Approximate values from a learned model (not first-principles results).

amorphous Sb$_{27}$As$_{3}$Se$_{70}$; ML-r2SCAN+D3 (remark: a learned potential made the glass); ΔE$_{f}$ -0.08 eV/atom